These calculated values have been blurred a little, so none is exact.

Q: What is the approximate r2SCAN+rVV10 with HSE06 band edges valence offset (film less substrate) for monoclinic SrSiO3(10-1) deposited on hexagonal CdS(11-20)? A: -1.6 eV.
The approximate r2SCAN+rVV10 with HSE06 band edges data give the valence offset (film less substrate) for orthorhombic BaBr2(001) deposited on trigonal Ge2Sb2Te5(0001) as -2.03 eV.
Next is cubic CdSe(110) deposited on cubic Cs2TeCl6(110), where approximate r2SCAN+rVV10 with HSE06 band edges puts the valence offset (film less substrate) at 1.3 eV.
Method: approximate r2SCAN+rVV10 with HSE06 band edges; property: valence offset (film less substrate); structure: c-BN(110) deposited on hexagonal CdSe(11-20); value: -1.6 eV.
Modelling trigonal Li2CeN2(0001) deposited on cubic BP(111)B with approximate r2SCAN+rVV10 with HSE06 band edges, one finds that the valence offset (film less substrate) is about -1.70 eV.
The approximate r2SCAN+rVV10 with HSE06 band edges value of the valence offset (film less substrate) for cubic MgSe2(100) deposited on ε-GaSe(0001) is -0.3 eV.
For rhombohedral GeSb2Te4(0001) deposited on orthorhombic SrV2O6(100), we find the approximate r2SCAN+rVV10 with HSE06 band edges valence offset (film less substrate) to be 3.84 eV.
The entry for orthorhombic MgSiN2(010) deposited on tetragonal CuInSe2(101) records the approximate r2SCAN+rVV10 with HSE06 band edges valence offset (film less substrate) as about -1.12 eV.
